| Formula | Space group | System | Theory | Remark | Result |
|---|---|---|---|---|---|
| film of Fm3̄m Au (100) on I4̄2d CuInS₂ (101) | - | - | ML-r2SCAN+rVV10 | this method failed a lab check | work of separation 1.18 J/m^2 |
| orthorhombic RbYb₂Sb₂Pt₂Au | #62 | neutral Yb vacancy defect, Yb-rich | ML-r²SCAN | - | E_form 3.28 eV |
| Imma Zn₂SnO₄ (010) [spinel (110)]/Pnma NdScO₃ (001) heterointerface | - | - | ML-r2SCAN+rVV10 with HSE06 band edges | 4f levels left out | valence-band offset (Zn₂SnO₄ minus NdScO₃) 0.13 eV |
| tetragonal Zr₄Sc₁₅Y | #123 | - | ML-PBEsol+SOC | - | electrical resistivity at 300 K 145 micro-ohm cm |
| tetragonal Cu₂AgSbS₄ | #121 | Cd dopant on a Sb site | ML-r2SCAN with HSE06 band edges | further charges may be stable | (0/1+) charge transition level above the VBM 0.19 eV |
| monoclinic ordered MgNi₂As₀.₅P₁.₅ | #14 | - | ML-r²SCAN | - | heat of formation -0.53 eV/atom |
| triclinic Ta₂Zn₄O₉ | #2 | - | ML-HSE06 | - | predicted energy band gap 4.78 eV |
| rhombohedral ZnGeO₃ (zinc metagermanate) | #148 | Sn dopant on a Ge site | ML-HSE06 | further charges may be stable | (0/1+) charge transition level above the VBM 0.39 eV |
| film of Cmcm VB (010) on Fm3̄m HfN (100) | - | - | ML-r2SCAN+rVV10 | this method failed a lab check | work of separation 4.24 J/m^2 |
| cubic Ta (tantalum) | #229 | isolated Ag solute atom | ML-r²SCAN | - | enthalpy of solution from the pure element 1.00 eV |
| Sr2Y3Zn13Ru3Pt2 | Cmcm | - | ML-r²SCAN | - | ωp 2.69 eV |
| Na2TcBr6 | R-3 | (10-17) surface | ML-r2SCAN+rVV10 | - | E_surf 0.19 J/m^2 |